Estimates, from a fitted model

The ML-estimated polycrystalline Young's modulus of La0.94Ce0.06P3O9 is roughly 82 GPa.